Learned estimates of DFT results for possibly hypothetical materials

[ML-DFT-HSE06] KAsS₂(010) slab [P2₁/c], from the bulk band edges: ionization potential = 5.14 eV
[ML-DFT-HSE06] ScAl₇Te₉S₃(11-20) slab [R3], from the bulk band edges: ionization potential = 6.39 eV
[ML-r²SCAN+U] manganese orthosilicate(001) slab [Fddd], from the bulk band edges: ionization potential = 5.92 eV
[ML-r²SCAN+rVV10] silver tungsten sulfide(102) slab [I-42m], from the bulk band edges: ionization potential = 5.83 eV
[ML-DFT-r2SCAN] In2TiMoO8 [P2], (101) surface, from the bulk band edges: ionization potential = 7.90 eV
[ML-DFT-r2SCAN] La2O3 [Cmc21], (100) surface, from the bulk band edges: ionization potential = 4.22 eV
[ML-DFT-r2SCAN] Sr₂CeLu₂NbO₉(001) slab [I4₁/amd], from the bulk band edges: ionization potential = 2.48 eV
[ML-DFT-r2SCAN] trirutile Cr₂MoO₆(101) slab, from the bulk band edges: ionization potential = 6.17 eV
[ML-DFT-r2SCAN] silver thiophosphate(110) slab [Pmn2₁], from the bulk band edges: ionization potential = 5.52 eV
[ML-DFT-r2SCAN] AsPO₅(100) slab [P4₁2₁2], from the bulk band edges: ionization potential = 10.25 eV
[ML-DFT-r2SCAN] AcMoO4Br [C2/m], (11-1) surface, from the bulk band edges: ionization potential = 7.25 eV
[ML-r²SCAN+rVV10] In₁₁HgTe₅As₃Se₈(230) slab [Pmn2₁], from the bulk band edges: ionization potential = 5.58 eV
[ML-DFT-r2SCAN] HfGeO4 [I41/a], (101) surface, from the bulk band edges: ionization potential = 7.16 eV
[ML-DFT-r2SCAN] Mg₃GeN₃(0001) slab [R-3], from the bulk band edges: ionization potential = 3.51 eV
[ML-DFT-HSE06] La2Cd6P8Se15 [Fmmm], (311) surface, from the bulk band edges: ionization potential = 5.41 eV
[ML-DFT-HSE06] Li5TlO4 [Pmmn], (010) surface, from the bulk band edges: ionization potential = 6.14 eV
[ML-DFT-HSE06] CuGeIrS₄(101) slab [Imma], from the bulk band edges: ionization potential = 5.64 eV
[ML-DFT-HSE06] SnWF6 [R-3], (10-14) surface, from the bulk band edges: ionization potential = 6.55 eV
[ML-DFT-HSE06] BaNi2(BrO4)2 [R-3], (01-15) surface, from the bulk band edges: ionization potential = 7.83 eV
[ML-DFT-HSE06] Y₂Be₃N₄(110) slab [Fmmm], from the bulk band edges: ionization potential = 4.31 eV
[ML-r²SCAN+rVV10] Ti₃Be₄Zn₇Cu₆Se₁₈S₂(102) slab [I-42m], from the bulk band edges: ionization potential = 5.37 eV
[ML-r²SCAN+rVV10] Ca₂CdO₂Cl₂(001) slab [C2/m], from the bulk band edges: ionization potential = 6.66 eV
[ML-DFT-HSE06] Sr₇MgF₁₆(110) slab [I4₁md], from the bulk band edges: ionization potential = 8.62 eV
[ML-DFT-r2SCAN] indium fluoride(10-10) slab [P-3c1], from the bulk band edges: ionization potential = 10.99 eV
[ML-DFT-r2SCAN] Sn₃PdO₈(110) slab [Immm], from the bulk band edges: ionization potential = 7.84 eV
[ML-DFT-HSE06] copper niobate(010) slab [I222], from the bulk band edges: ionization potential = 8.39 eV
[ML-DFT-r2SCAN] Li₂Ga₇(11-20) slab [R3m], from the bulk band edges: ionization potential = 4.27 eV
[ML-DFT-r2SCAN] CsRuV₂O₈(001) slab [C2/m], from the bulk band edges: ionization potential = 4.90 eV
[ML-DFT-r2SCAN] K₃AsO₄(010) slab [Pnma], from the bulk band edges: ionization potential = 4.45 eV
[ML-r²SCAN+rVV10] Ba₃O₄I₂(110) slab [C2/c], from the bulk band edges: ionization potential = 5.27 eV
[ML-DFT-r2SCAN] BaMgSn₂Se₆(10-1) slab [C2/m], from the bulk band edges: ionization potential = 5.94 eV
[ML-DFT-HSE06] NaTaWO6 [P-421m], (100) surface, from the bulk band edges: ionization potential = 8.47 eV